We note that Al3AsS3 has an ML-estimated elastic constant C44 of 37 GPa.

fwiw the ML-estimated elastic constant c44 of Zn2In (P63/mmc) is 16.1 GPa